Values estimated by a neural network for known or invented materials (not calculations):

Q: What does ML-HSE06+SOC give for In0.5Ga0.5P/AlAs0.6875P0.3125 on Al0.4375Ga0.5625As(110) (remark: this method failed a lab check)?
A: The VBO (In0.5Ga0.5P − AlAs0.6875P0.3125) is 0.19 eV.

Q: What does ML-HSE06+SOC give for Si0.46875Ge0.53125/Si0.9375Ge0.0625 on Si0.5Ge0.5(001) (remark: this method failed a lab check)?
A: The VBO (Si0.46875Ge0.53125 − Si0.9375Ge0.0625) is 0.26 eV.

Task: estimate the ML-HSE06+SOC result for the Ga0.25In0.75As/In0.0625Al0.0625Ga0.875As interface, pseudomorphic on In0.875Ga0.125As(001) (remark: this method failed a lab check).
Answer: VBO (In0.75Ga0.25As − In0.0625Al0.0625Ga0.875As) -0.20 eV

Task: estimate the ML-HSE06+SOC result for the Ge0.4375Si0.5625/Si0.34375Ge0.5625Sn0.09375 interface, pseudomorphic on GaAs(110) (remark: this method failed a lab check).
Answer: VBO (Si0.5625Ge0.4375 − Si0.34375Ge0.5625Sn0.09375) -0.25 eV

Q: What does ML-HSE06+SOC give for the AlN/In0.125Al0.625Ga0.25N interface, pseudomorphic on ZnO(0001) (remark: this method failed a lab check)?
A: The VBO (AlN − In0.125Al0.625Ga0.25N) is -0.16 eV.

Task: estimate the ML-HSE06+SOC result for the ZnSe/Cd0.6875Zn0.3125S interface, pseudomorphic on In0.125Al0.875As(001) (remark: this method failed a lab check).
Answer: VBO (ZnSe − Zn0.3125Cd0.6875S) 0.63 eV

Task: estimate the ML-HSE06+SOC result for the InP0.5625As0.4375/InP0.1875As0.8125 interface, pseudomorphic on InP(001) (remark: this method failed a lab check).
Answer: VBO (InAs0.4375P0.5625 − InAs0.8125P0.1875) -0.21 eV

Q: What does ML-HSE06+SOC give for the In0.125Al0.8125Ga0.0625As/AlAs interface, pseudomorphic on GaAs(001) (remark: this method failed a lab check)?
A: The VBO (In0.125Al0.8125Ga0.0625As − AlAs) is 0.17 eV.

Task: estimate the ML-HSE06+SOC result for the GaSb0.875As0.125/InP interface, pseudomorphic on In0.75Al0.25As(001) (remark: this method failed a lab check).
Answer: VBO (GaAs0.125Sb0.875 − InP) 0.98 eV

Q: What does ML-HSE06+SOC give for In0.1875Ga0.8125As0.25Sb0.75/AlAs on InAs0.5P0.5(001) (remark: this method failed a lab check)?
A: The VBO (In0.1875Ga0.8125As0.25Sb0.75 − AlAs) is 0.95 eV.

Task: estimate the ML-HSE06+SOC result for the Hg0.5625Cd0.4375S0.375Te0.625/InP0.3125As0.6875 interface, pseudomorphic on Zn0.125Cd0.875Se(001) (remark: this method failed a lab check).
Answer: VBO (Hg0.5625Cd0.4375S0.375Te0.625 − InAs0.6875P0.3125) 0.21 eV

Q: What does ML-HSE06+SOC give for the AlP0.5As0.5/Ga0.3125Al0.6875P interface, pseudomorphic on Al0.5625Ga0.4375P(001) (remark: this method failed a lab check)?
A: The VBO (AlAs0.5P0.5 − Al0.6875Ga0.3125P) is 0.21 eV.

Task: estimate the ML-HSE06+SOC result for the In0.1875Al0.5625Ga0.25As/In0.6875Ga0.3125As0.0625P0.9375 interface, pseudomorphic on In0.25Ga0.75As(001) (remark: this method failed a lab check).
Answer: VBO (In0.1875Al0.5625Ga0.25As − In0.6875Ga0.3125As0.0625P0.9375) 0.11 eV

Q: What does ML-HSE06+SOC give for In0.3125Ga0.6875As/Al0.3125Ga0.6875P0.6875Sb0.3125 on InP(001) (remark: this method failed a lab check)?
A: The VBO (In0.3125Ga0.6875As − Al0.3125Ga0.6875P0.6875Sb0.3125) is -0.07 eV.

Task: estimate the ML-HSE06+SOC result for the Al0.125Ga0.875As0.5625Sb0.4375/AlP interface, pseudomorphic on GaP(001) (remark: this method failed a lab check).
Answer: VBO (Al0.125Ga0.875As0.5625Sb0.4375 − AlP) 1.86 eV

Q: What does ML-HSE06+SOC give for GaAs0.0625P0.9375/In0.25Al0.625Ga0.125As0.75P0.25 on GaAs0.4375P0.5625(110) (remark: this method failed a lab check)?
A: The VBO (GaAs0.0625P0.9375 − In0.25Al0.625Ga0.125As0.75P0.25) is -0.20 eV.